Surrogate-model predictions for materials that may not exist (not simulated directly)

ML-r2SCAN+U run on Tb₅Ru₂O₁₂ (Ima2) finished: valence-band hole effective mass = 9 mₑ
ML-r2SCAN+U run on KMnGeF₅ (C2/c) finished: valence-band hole effective mass = 4 mₑ
ML-r2SCAN+rVV10 run on MnScAlSe₄ (P3m1) finished: valence-band hole effective mass = 1.2 mₑ
ML-r2SCAN+rVV10 run on Sr₂HgAs₂ (Cmc2₁) finished: valence-band hole effective mass = 0.4 mₑ
ML-r2SCAN+rVV10 run on Cs₂Rb₃Na₂Ag₈V₅O₂₀ (I-42m) finished: valence-band hole effective mass = 1.9 mₑ
ML-r2SCAN+rVV10, averaged at 300 K run on Si₄B₄O₇N₄H₂ (Pbca) finished: average hole effective mass = 4 mₑ
ML-DFT (r2SCAN) run on BaCaGeO4 (P21/m) finished: valence-band hole effective mass = 4 mₑ
ML-DFT (r2SCAN) run on AlSi₂SeO₄ (P2₁2₁2₁) finished: valence-band hole effective mass = 4 mₑ
ML-HSE06 with spin-orbit coupling where it matters, averaged at 300 K, over all directions run on Na₂MgUSe₄ (P2/m) finished: HSE06 mean hole effective mass mh* = 1.8 mₑ
ML-r2SCAN+rVV10 run on Ca₃In₂Sb₄ (C2/c) finished: valence-band hole effective mass = 0.22 mₑ
ML-r2SCAN+rVV10 run on Sr₃Sn₂Se₅ (C2/m) finished: valence-band hole effective mass = 0.5 mₑ
ML-DFT (r2SCAN) run on rubidium superoxide (RbO₂) (C2/c) finished: valence-band hole effective mass = 7 mₑ